ML-HSE06 predicts that Cu substituting for Mg (CuMg) in BaMg2S3 [P-3m1] (remark: further charges may be stable) has a transition level above valence band (0/-1) of 1.12 eV.
ML-r2SCAN with HSE06 band edges predicts that Al substituting for Ti (AlTi) in SrMg3TiN4 [I4_1/a] (remark: further charges may be stable) has a transition level above valence band (0/-1) of 0.61 eV.
ML-HSE06 gives Nb substituting for Hf (NbHf) in tetragonal HfO2 (remark: further charges may be stable) a transition level above valence band (0/-1) of 4.40 eV.
ML-DD-RSH-CAM gives antisite Sc on the Tl sublattice (ScTl) in TlSc(AsO4)2 [P-1] (remark: further charges may be stable) a transition level above valence band (0/-1) of 4.73 eV.
ML-HSE06 gives Fe substituting for Zn (FeZn) in ordered Mg0.5Zn0.5Te [I-42d] (remark: further charges may be stable) a transition level above valence band (0/-1) of 2.13 eV.
ML-r2SCAN+rVV10 with HSE06 band edges predicts that F on O's site in C6H5K2NaO7 [P-1] (remark: further charges may be stable) has a transition level above valence band (0/-1) of 3.61 eV.
ML-HSE06 predicts that Nb on Hf's site in Hf3N4 [I-43d] (remark: further charges may be stable) has a transition level above valence band (0/-1) of 2.00 eV.
ML-HSE06 predicts that a Hf-site vacancy (VHf) in KHfPS5 [C2/m] (remark: further charges may be stable) has a transition level above valence band (0/-1) of 1.57 eV.
ML-HSE06 predicts that a Mg-site vacancy (VMg) in Ca3Mg3Sb2N2 [P6_3/mmc] (remark: further charges may be stable) has a transition level above valence band (0/-1) of 0.01 eV.
ML-r2SCAN with HSE06 band edges gives Fe substituting for vanadium (Fe_V) in LuVO4 [I4_1/a] (remark: further charges may be stable) a transition level above valence band (0/-1) of 2.19 eV.
ML-r2SCAN with HSE06 band edges predicts that Li substituting for Zn (LiZn) in ZnP2O6 [C2/c] (remark: further charges may be stable) has a transition level above valence band (0/-1) of 1.72 eV.
ML-r2SCAN with HSE06 band edges predicts that Br substituting for S (BrS) in CuNbS3 [Pnma] (remark: further charges may be stable) has a transition level above valence band (0/-1) of 1.00 eV.